Estimates only: a machine-learned model predicted what each named method would give, and no value below is a calculation or measurement. Some random noise has been added.

The relaxed work of separation (cost per unit area of detaching the film, with the impurity on the more favourable face) obtained with ML-estimated r2SCAN+rVV10 for Cu(111) on B-terminated ZrB2(0001) with 4.9e14 atoms/cm² of H trapped beneath the film (remark: this method has passed no lab check, and failed one on pairs that react) is 2.70 J/m^2.
Estimated relaxed separation energy per unit area for RuAl(110) in contact with WB(112) across an interface containing H impurities at 1.2e15 cm⁻² (remark: not checked against measurements) (ML-estimated r²SCAN): 2.1 J/m^2.
The entry for Ir(111) in contact with tetragonal zirconia-structured ZrO2(101) across an interface containing an amount of Zr equivalent to 0.71 ML (remark: not checked against measurements) records the ML-estimated r²SCAN interfacial work of separation (both surfaces relaxed, impurity retained by the one that binds it more strongly) as 1.93 J/m^2.
ML-estimated r2SCAN+rVV10 puts the relaxed work of adhesion for Bi(0001) on Al-terminated V2AlC(0001) with an amount of Mn equivalent to 2.14 ML where the two meet (remark: this method has passed no lab check, and failed one on pairs that react) at 2.5 J/m^2.
For an interface holding 7.1e14 atoms/cm² of Mg between CuZn(110) and Zr-terminated Zr2SnC(0001) (remark: this method has passed no lab check, and failed one on pairs that react), the relaxed separation energy per unit area expected from ML-estimated r2SCAN+rVV10 is 2.4 J/m^2.
Method: ML-estimated r2SCAN+rVV10; property: interfacial work of separation; structure: an interface holding a sheet density of 1.3e15 Al atoms per cm² between Cu(111) and TiO2-terminated SrTiO3(001) (remark: this method failed a lab check: a work of adhesion's change between two substrates); value: about 1.35 J/m^2.
ML-estimated r2SCAN+rVV10 | the Pt(111)/AlF3(01-12) interface with 11.1 atoms of C per square nanometre (remark: this method failed a lab check: a work of adhesion's change between two substrates) | work of separation (relaxed, with the impurity staying on whichever surface gives the lower energy) | 0.31 J/m^2
For the Pt(111)-on-MgO(110) interface carrying H at a dose of 1.0e15 cm^-2 (remark: not checked against measurements), ML-estimated r²SCAN gives the work of separation after relaxation as about 1.54 J/m^2.
ML-estimated r²SCAN predicts the work of separation (relaxed separated slabs minus the joined interface, per unit area, with the impurity on its preferred side) for Pd(111) in contact with Al-terminated LiAlO2(101) across an interface containing 1.2e15 atoms/cm² of P (remark: not checked against measurements) to be 0.6 J/m^2.
As for the interface between Ca(111) and B-terminated W2B(001) containing 4.9 Cl atoms per square nanometre (remark: not checked against measurements), the work of adhesion (energy per area to part the interface into relaxed surfaces, leaving the impurity where the energy is lower) with ML-estimated r²SCAN comes out at about 2.0 J/m^2.
Applied to Mo(110) on LiF(001) with S impurities at 9.5e14 cm⁻² between them (remark: this method failed a lab check: a work of adhesion's change between two substrates), ML-estimated r2SCAN+rVV10 gives the work of separation (relaxed separated slabs minus the joined interface, per unit area, with the impurity on its preferred side) as 0.4 J/m^2.
